Neural-network predictions (not first-principles results).

[ML-r²SCAN with hybrid band edges] GaAs channel with an amorphous Y0.7Si0.3O1.65 dielectric (remark: a learned potential made the glass; this method failed a lab check): conduction band offset (insulator minus the semiconductor) = 2.4 eV
[ML-DFT-HSE06] CsRb2InO3 (C2/m, No. 12): predicted energy band gap = 3.4 eV
[ML-DFT-r2SCAN] YCo2Al5 (Immm, No. 71), Vac_Co^{0}, Co-rich: defect formation energy = 1.3 eV
[ML-DFT-r2SCAN] Sm2AlGe3 (C222_1, No. 20): incompressibility = 79 GPa
[ML-DFT-r2SCAN] CoPdSi4 (R-3m, No. 166), (10-17) facet: adsorption energy of H2O calculated with the r²SCAN functional = -0.6 eV
[ML-r²SCAN+U] barium nickel tungstate (Ba2NiWO6) (Fm-3m, No. 225), Vac_O^{0}, O-rich: defect formation energy = 5.8 eV
[an ML model of a dielectric-dependent hybrid + SOC] junction between Ba0.5Sr0.5HfO3 and PbHfO3 on a (001) BaSn0.5Ti0.5O3 substrate (remark: this method failed a lab check): valence-band edge of the first layer above that of the second layer = -1.2 eV
[ML-DFT-r2SCAN] VNiPtIr (Pmmm, No. 47): enthalpy of formation = -0.4 eV atom⁻¹
[ML-DFT-HSE06] C8H4Cu3IN8 (C2/m, No. 12), N_i (remark: further charges may be stable): acceptor ionization energy (0/-1) = 1.3 eV
[ML-r²SCAN+rVV10 with HSE06 band edges] RbNdO2(10-14) [R-3m] with an Y2GeO5(110) [C2/c] overlayer (remark: 4f levels left out): valence-band edge of the film above that of the substrate = -1.2 eV
[ML-DFT-HSE06] Li2MgMnSc2O6 (Fddd, No. 70): predicted energy band gap = 4.1 eV
[ML-DFT-r2SCAN] GaSc2Mo (P4/nmm, No. 129): predicted energy band gap = 0.0 eV
[ML-RPBE] Sr3Ni4 (C2/m, No. 12), (100) facet: adsorption energy of OH calculated with the RPBE functional = -1.9 eV
[an ML model of the study of a defect (r²SCAN+rVV10, against HSE06's band edges)] C12H9NO4S2 (P-1, No. 2), F_O (remark: further charges may be stable): energy of formation of the defect with the Fermi energy at the gap centre, in the growth limit that favours it = 1.2 eV
[an ML model of a dielectric-dependent hybrid + SOC] junction between LaSc0.75Lu0.25O3 and BaSnO3 on a (001) KTaO3 substrate (remark: this method failed a lab check): valence-band edge of the first layer above that of the second layer = 1.0 eV
[ML-DFT-HSE06] MgVZnN3 (C2/c, No. 15), Mo_V (remark: further charges may be stable): trap level E_t − E_v (+1/0) = 1.9 eV